Surrogate-model predictions

[surrogate r2SCAN] Mo in Im-3m, In(Mo) diffusing via V(Mo), bcc: migration barrier = 1.69 eV
[ML-predicted r2SCAN] HfO2, Pd atom at an interstitial site, q = 0, polar orthorhombic: hopping barrier for long-range diffusion = 1.28 eV